A fitted model's guesses for real and hypothetical materials (not first-principles results).

At the ML-DFT-r2SCAN level, Cs2CuF4 [I4/mmm] shows a m_e* of 4 m0.

At the ML-r²SCAN+rVV10 level, Pnma PtSi(011) on R-3 ZnGeO3(0001), fit 2 (remark: this method failed a lab check) shows a work of separation W_sep of 1.4 J m⁻².

At the ML-DFT-r2SCAN level, CaP2O6 [R32] shows a low-frequency dielectric constant of 6.2.

According to ML-DFT-r2SCAN, the (103) surface of Fe5Co5Pd2 [P4/mmm] has an O adsorption energy (r2SCAN) of -0.9 eV.

According to ML-r²SCAN+rVV10 with HSE06 band edges, the hexagonal C(0001)/AgCd2GaS4(010) contact, fit 3 (remark: this method failed a lab check) has a Φ_Bn of 0.3 eV.

According to ML-DFT-r2SCAN, As3Nb2(10-1) [P2_1/m] has a specific surface energy of 0.8 J m⁻².

At the ML-DFT-HSE06 level, Ca3Au9Zn2 [Immm] shows a predicted electronic band gap of 0.0 eV.

At the ML model of a dielectric-dependent hybrid + spin-orbit coupling level, the β-Al1.25In0.25Ga0.5O3/β-AlIn0.25Ga0.75O3 interface grown on β-Ga2O3(−201) (remark: this method failed a lab check) shows a valence band offset (β-Al1.25In0.25Ga0.5O3 relative to β-AlIn0.25Ga0.75O3) of -0.1 eV.

At the ML-r²SCAN+rVV10 level, Cl3Cu [R-3m] shows a m_h of 2.4 m0.

At the ML-DFT-r2SCAN level, CdSe2Zn [P2_1/c] shows a direction-averaged phonon thermal conductivity of the isotopically pure crystal at 300 K from the Boltzmann transport equation with r2SCAN of 3.1 W/m·K.

At the ML-HSE06 on a learned potential's paths level, Ag migration by the vacancy mechanism in Sr2Ag2NiO2Se2 [I4/mmm] (charge: 1, path: the easiest) shows an E_m of 0.1 eV.

At the ML-r²SCAN+rVV10 level, PbGe3S4 [Pm] shows a m_e* of 0.4 m0.

According to ML-DFT-r2SCAN, Ga2IrRu(001) [P4/mmm] has a work function of 4.4 eV.

According to ML-r²SCAN+rVV10, single-layer ZrS3/As(01-12) has a rigid work of separation of 0.3 J m⁻².

At the ML-r²SCAN+rVV10 level, Ba8F8SSe3 [I4/mmm] shows a predicted electronic band gap of 3.0 eV.

According to ML-r²SCAN+rVV10 with HSE06 band edges, the ScPt3(100)/ZrSe3(001) contact (remark: this method failed a lab check) has a Φ_Bn of 0.1 eV.

At the ML-r²SCAN+rVV10 level, molybdite-structured MoO3(100) with an Au(001) overlayer (remark: this method failed a lab check) shows a work of separation W_sep of 0.5 J m⁻².

At the ML-HSE06 + spin-orbit coupling level, the CdSe/Zn0.4375Cd0.5625Se0.1875Te0.8125 interface grown on ZnTe(001) (remark: this method failed a lab check) shows a valence band offset (CdSe relative to Zn0.4375Cd0.5625Se0.1875Te0.8125) of -0.8 eV.

At the ML-r²SCAN+rVV10 level, PbGeSe2 [P21/c] shows a modulus of rigidity of 16 GPa.

At the ML model of a dielectric-dependent hybrid + spin-orbit coupling level, the β-Ga2O3/β-Al1.25In0.5Ga0.25O3 interface grown on β-In0.25Ga1.75O3(010) (remark: this method failed a lab check) shows a valence band offset (β-Ga2O3 relative to β-Al1.25In0.5Ga0.25O3) of 0.2 eV.

According to ML-DFT-r2SCAN, Au5Sn deposited on InGaP2(001) has an interface energy of 0.3 J m⁻².

At the ML-DFT-HSE06 level, C10H8CuN10 [P2_1/c] shows a predicted electronic band gap of 3.6 eV.

At the ML-DFT-r2SCAN level, Fe71Y19Co10 metallic glass (at.%) (remark: a learned potential made the glass) shows a volumetric mass density of 6.7 g cm⁻³.

At the ML-DFT-r2SCAN level, Cr3Ge deposited on 6H-SiC(0001) shows an interface energy of 2.5 J m⁻².